# Learned estimates of DFT results for possibly hypothetical materials (not calculations)

Sc2Sb5 in Pmmn was studied in ML-DFT-r2SCAN, where its net spin moment equals 0.000 Bohr magnetons per atom.
La2PtZn3Al4 in R-3m was studied in ML-DFT-r2SCAN, where its net spin moment equals 0.000 Bohr magnetons per atom.